Surrogate-model predictions

P4/mmm NbRu(101) on an I4/mmm terbium oxytelluride (102) substrate was studied in ML-estimated r2SCAN+rVV10 (remark: this method failed a lab check: work of separation), where its work of separation equals 1.8 J/m2.
Pnma Nb2C(201) on P42/mnm SnO2(100) was studied in ML-estimated r2SCAN+rVV10 (remark: this method failed a lab check: work of separation), where its work of separation equals 3.5 J/m2.